Properties predicted by machine learning for materials that may not exist (not calculations):

## Sc2Au7Ga12 (P63/mcm)
ML-DFT-r2SCAN results
free-carrier plasma frequency: 3.96 eV

## GaAsSb (37.5% Sb)/ZnSTe (50% Te) interface on CdS(110)
ML-HSE06 + spin-orbit coupling results
remark: this method failed a lab check
valence-band offset (first layer minus the second layer): 0.85 eV